Mg12Pd2Pt5Rh5 (Cmmm)
functional: ML-DFT (r2SCAN)
R(450 nm): 55.8 %

CdO4Y2 (Imma, orthorhombic)
functional: ML-DFT (r2SCAN)
Young's modulus: 133 GPa

Au2CuSr2Zn (Ibam, orthorhombic)
functional: ML-DFT (r2SCAN)
R(450 nm): 59.8 %

Ho6Se4Sn (Cmcm, orthorhombic)
functional: ML-r2SCAN+rVV10
atomization energy per atom: 5.43 eV atom⁻¹

Ge32La16Li7MgRh24 (P4/mmm, tetragonal)
functional: ML-DFT (r2SCAN)
interband imaginary permittivity ε″ at 1 eV: 29.3

AlGdO3(10-10) surface (P63cm, hexagonal)
functional: ML-DFT (r2SCAN)
tensile surface stress τ averaged over in-plane directions: 0.99 N/m

AlAsCdSe (P3, trigonal), T/K = 300
functional: ML-DFT (r2SCAN)
lattice heat conductivity: 6.8 W/m-K

Ag3Ba2Dy3Se6SrTe3 (P1, triclinic)
functional: ML-DFT (r2SCAN)
remark: 4f levels left out
predicted E_g^dir: 1.38 eV

Ag2Ga2TlZn (P-3m1, trigonal)
functional: ML-DFT (r2SCAN)
interband imaginary permittivity ε″ at 0.5 eV: 94

CsC2AsH6Sn2 (C2/c, monoclinic)
functional: ML-hybrid DFT (HSE06)
electronic dipole polarizability: 26.5 Å³ per formula unit

F6K4Mg (R-3c, rhombohedral)
functional: ML-r2SCAN shifted to the HSE06 gap
Abbe value: 107

In4O12Pt3 (P-1, triclinic)
functional: ML-DFT (r2SCAN)
average ħω_LO: 45.5 meV

B2CTi12 (Pm-3m, cubic)
functional: ML-DFT (r2SCAN)
modulus of hydrostatic compression: 135 GPa

Al2ScSi (P4/mmm, tetragonal)
functional: ML-DFT (r2SCAN)
Young's modulus: 148 GPa

Al2La2Ni4Sr (C2/m, monoclinic)
functional: ML-DFT (r2SCAN)
electrical resistivity times electron MFP: 19.1 ×10⁻¹⁶ Ω m²

Ca2GeTe3 (Immm)
functional: ML-r2SCAN+rVV10
energy offset between the first and second valence bands: 0.587 eV